Estimated by a model fitted to DFT

surrogate HSE run on 4H-SiC [P6_3mc, hexagonal], Bi_Si–Zn_C finished: binding energy of the complex (neutral defects, > 0 is attractive) = 2.61 eV